Estimates for ideal, clean interfaces

According to ML-predicted r²SCAN+rVV10, a HfSi2(001) [Cmcm]/HoTl(110) [Pm-3m] junction has an interface separation energy of 2.28 J/m2.
At the ML-predicted r²SCAN+rVV10 level, a HoS(100) [Fm-3m]/Co2AlSi2(01-11) [P-3m1] junction shows an interface separation energy of 1.78 J/m2.
According to ML-predicted r²SCAN+rVV10, Bi(0001) on TiO2(001) (brookite structure) (remark: this method failed a lab check: a work of adhesion's change between two substrates) has a work of interfacial separation per unit area of 0.32 J/m2.
According to ML-predicted r²SCAN+rVV10, a Co2MnSi(110) [Fm-3m]/BaCu2O2(001) [I41/amd] junction (remark: this method failed a lab check: work of separation) has an interface separation energy of 1.57 J/m2.
At the ML-predicted r²SCAN+rVV10 level, a CuS(0001) [P63/mmc]/CaMg2As2(0001) [P-3m1] junction (remark: this method failed a lab check: work of separation) shows an interface separation energy of 1.01 J/m2.
According to ML-predicted r²SCAN+rVV10, a Sr2Nb5O9(001) [P4/mmm]/Cu3Au(100) [Pm-3m] junction has an interface separation energy of 1.35 J/m2.
At the ML-predicted r²SCAN+rVV10 level, an In4Se3(010) [Pnnm]/Sr3Sn2O7(100) [Cmcm] junction shows an interface separation energy of 0.43 J/m2.
According to ML-predicted r²SCAN+rVV10, a Ni3Se2(10-11) [R32]/Co2FeAl(100) [Fm-3m] junction has an interface separation energy of 2.47 J/m2.
According to ML-predicted r²SCAN+rVV10, a LaZn(100) [Pm-3m]/ZnAl2Se4(100) [I-4] junction (remark: this method failed a lab check: work of separation) has an interface separation energy of 1.86 J/m2.
According to ML-predicted r²SCAN+rVV10, a MgCu2(100) [Fd-3m]/V3Sn(100) [Pm-3n] junction has an interface separation energy of 3.5 J/m2.
According to ML-predicted r²SCAN+rVV10, a Mo(110) [Im-3m]/NbTe2(20-1) [C2/m] junction has an interface separation energy of 2 J/m2.
At the ML-predicted r²SCAN+rVV10 level, a ThNi2(10-10) [P6/mmm]/V(100) [Im-3m] junction shows an interface separation energy of 5.04 J/m2.
According to ML-predicted r²SCAN+rVV10, a LuPd(111) [Pm-3m]/Hf(10-11) [P63/mmc] junction has an interface separation energy of 3.17 J/m2.
At the ML-predicted r²SCAN+rVV10 level, a Zr5Te4(110) [I4/m]/Bi2TeO6(010) [Cmce] junction (remark: this method failed a lab check: work of separation) shows an interface separation energy of 2.3 J/m2.
At the ML-predicted r²SCAN+rVV10 level, Pm-3m NbO(110) on P3221 SiO2(01-11) (remark: this method failed a lab check: work of separation) shows an interface separation energy of 1.79 J/m2.
According to ML-predicted r²SCAN+rVV10, a CdCN2(01-12) [R-3m]/BiTaO4(010) [Pnna] junction has an interface separation energy of 0.33 J/m2.
According to ML-predicted r²SCAN+rVV10, P4/nmm LaOBr(001) on P42/mnm MgTa2O6(100) has an interface separation energy of 0.25 J/m2.
At the ML-predicted r²SCAN+rVV10 level, Pm-3m YbPd(111) on Pm-3m KMgF3(110) (remark: this method failed a lab check: work of separation) shows an interface separation energy of 0.92 J/m2.
According to ML-predicted r²SCAN+rVV10, a film of Zr(0001) on TiSi2(010) (C49 type) (remark: this method has passed no lab check, and failed one on pairs that react) has a work of interfacial separation per unit area of 3.82 J/m2.
At the ML-predicted r²SCAN+rVV10 level, Pnma Co2Si(100) on Fm-3m Ag(110) shows an interface separation energy of 2.59 J/m2.
At the ML-predicted r²SCAN+rVV10 level, a Pd3Te2(010) [Cmcm]/Rh(100) [Fm-3m] junction shows an interface separation energy of 3.23 J/m2.
According to ML-predicted r²SCAN+rVV10, a Ti2O3(0001) [R-3c]/CsS(010) [Immm] junction (remark: this method failed a lab check: work of separation) has an interface separation energy of 1.07 J/m2.
At the ML-predicted r²SCAN+rVV10 level, a Cu(111) [Fm-3m]/VP(10-10) [P63/mmc] junction shows an interface separation energy of 2.68 J/m2.
At the ML-predicted r²SCAN+rVV10 level, an YZn(110) [Pm-3m]/ZrRu(111) [Pm-3m] junction shows an interface separation energy of 3.59 J/m2.